a film of a-LuErO3 on GaN was studied in ML-r2SCAN with hybrid band edges (remark: a learned potential made the glass; this method failed a lab check; 4f levels left out), where its electron barrier height equals 1.30 eV.